Surrogate-model predictions

crystal; space group; case; method; remark; result
monoclinic Ga2O3; -; substitutional fluorine impurity at the oxygen site complexed with a substitutional molybdenum impurity at the gallium site (F_O–Mo_Ga); ML-estimated HSE06 hybrid DFT; shallow levels aren't counted; (4+/3+) CTL above the VBM 0.96 eV
2H-AlN; -; substitutional gallium impurity at the aluminum site complexed with a substitutional tin impurity at the aluminum site (Ga_Al–Sn_Al); surrogate HSE06 hybrid DFT; shallow levels aren't counted; (+/-) CTL above the VBM 4.49 eV
alpha-quartz O2Si; -; substitutional nitrogen impurity at the oxygen site complexed with a substitutional zinc impurity at the silicon site (N_O–Zn_Si); ML-HSE06 hybrid DFT; shallow levels aren't counted; (-/2-) CTL above the VBM 4.54 eV
CaF2; Fm-3m, No. 225; substitutional scandium impurity at the calcium site complexed with a fluorine vacancy defect (Sc_Ca–v_F); estimated HSE06 hybrid DFT; shallow levels aren't counted; (+/0) CTL above the VBM 7.54 eV
La2O3; P-3m1; S migration by the interstitial mechanism, hexagonal, charge 0; ML-predicted HSE06 hybrid DFT; -; migration barrier 0.99 eV
diamond cubic Si; Fd-3m; Ge on Si's site next to P on Si's site; estimated HSE06 hybrid DFT; -; E_bind (energy cost of separating the pair) for Ge_Si^0 + P_Si^+ ⇌ (Ge_Si–P_Si)^+ -0.01 eV
4H-CSi; P6_3mc, No. 186; substitutional antimony impurity at the carbon site complexed with a carbon vacancy defect (Sb_C–v_C); ML-HSE06 hybrid DFT; shallow levels aren't counted; donor ionization energy (+/0) 0.98 eV
wurtzite GaN; P6_3mc, No. 186; substitutional hafnium impurity at the gallium site complexed with a substitutional oxygen impurity at the nitrogen site (Hf_Ga–O_N); ML-HSE06 hybrid DFT; -; E_bind (energy cost of separating the pair) for neutral defects -0.25 eV
monoclinic HfO2; -; substitutional beryllium impurity at the hafnium site complexed with a substitutional magnesium impurity at the hafnium site (Be_Hf–Mg_Hf); estimated HSE06 hybrid DFT; shallow levels aren't counted; (2-/4-) CTL above the VBM 2.2 eV
HfO4Si; I4_1/amd, No. 141; substitutional nitrogen impurity at the oxygen site complexed with a substitutional antimony impurity at the hafnium site (N_O–Sb_Hf); surrogate HSE06 hybrid DFT; -; E_bind (energy cost of separating the pair) for N_O^- + Sb_Hf^- ⇌ (N_O–Sb_Hf)^2- -0.02 eV
m-O2Zr; -; substitutional chlorine impurity at the oxygen site complexed with copper at an interstitial site (Cl_O–Cu_i); surrogate HSE06 hybrid DFT; shallow levels aren't counted; (2+/0) CTL above the VBM 4.34 eV
GaInO4Zn; P2/m, No. 10; substitutional antimony impurity at the indium site complexed with a substitutional silicon impurity at the gallium site (Sb_In–Si_Ga), chemically ordered alloy; surrogate HSE06 hybrid DFT; -; E_bind (energy cost of separating the pair) for Fermi energy at the valence band edge -0.56 eV
bixbyite In2O3; Ia-3, No. 206; substitutional arsenic impurity at the indium site complexed with a substitutional sulfur impurity at the oxygen site (As_In–S_O); ML-predicted HSE06 hybrid DFT; -; E_bind (energy cost of separating the pair) for As_In^0 + S_O^0 ⇌ (As_In–S_O)^0 0.95 eV
rutile O2Sn; P4_2/mnm, No. 136; substitutional calcium impurity at the tin site complexed with a substitutional tellurium impurity at the oxygen site (Ca_Sn–Te_O); ML-predicted HSE06 hybrid DFT; shallow levels aren't counted; (2+/0) CTL above the VBM 1.69 eV
β-N4Si3; -; substitutional germanium impurity at the silicon site complexed with a substitutional tantalum impurity at the silicon site (Ge_Si–Ta_Si); ML-HSE06 hybrid DFT; shallow levels aren't counted; (+/0) CTL above the VBM 3.75 eV
Cu2O; Pn-3m; P migration by the interstitial mechanism, cuprite, charge +5; ML-estimated HSE06 hybrid DFT; -; migration barrier 1.74 eV